In place of calculations or measurements, all entries below give a machine-learned model's estimate of what the named method would yield. Some random noise has been added.

For Sb on the Ge sublattice as a nearest neighbour of an extra H atom between lattice sites in SiGe, ordered as zinc blende (the real alloy is random), we find the surrogate HSE06 binding energy (separated minus paired, all defects neutral) to be about 0.5 eV.
For rhombohedral LaAlO3 containing one Ti atom in place of a host La atom and a vacancy on the La sublattice as nearest neighbours, the surrogate HSE06 pair stabilization energy (energy saved by combining two neutral defects into a neutral complex) is 3.8 eV.
When the Mg(0001)/ζ-Fe2N-type Mo2C(111) boundary decorated with H impurities at 9.2e14 cm⁻² (remark: not checked against measurements) is treated with surrogate r2SCAN, the relaxed work of separation (impurity left on the energetically preferred surface) is about 2.1 J/m².
The table lists the surrogate HSE06 neutral-pair binding energy (positive when the pair is more stable than its separate neutral parts) for a complex of S substituting for O and the N_O substitutional defect at nearest-neighbour separation in cuprite Cu2O as 0.5 eV.
At the surrogate r2SCAN+rVV10 level, the relaxed separation energy per unit area for Bi(0001) bonded to Mo2N(100) (anti-anatase structure) with N at an areal density of 6.0 nm^-2 in between (remark: this method has passed no lab check, and failed one on pairs that react) is 0.6 J/m2.
Checked the surrogate r2SCAN relaxed separation energy per unit area for Cu(001)/aluminium diboride-type MgB2(10-11) with Zr at 13.6 atoms per nm² between film and substrate (remark: not checked against measurements) and got 2.8 J/m².
As for the Nb_Si substitutional defect in the first coordination shell of substitutional Bi on the N site in Si3N4 (P63/m), the binding energy (energy released when two neutral defects form a neutral pair) with surrogate HSE06 comes out at about 0.3 eV.
Applied to the Te-on-Si substitution at the junction of Ta2AlC and Si(001) (remark: an idealized interface), surrogate r2SCAN gives the dopant segregation energy (best interface site relative to the semiconductor interior, negative if the interface is preferred) as -1.77 eV.
For the segregation energy per atom (most stable interface position minus a position inside the semiconductor) for Ge at a site normally held by Si at an interface site in the ScCu/Si(001) stack (remark: an idealized interface), the surrogate r2SCAN value is about -0.28 eV.
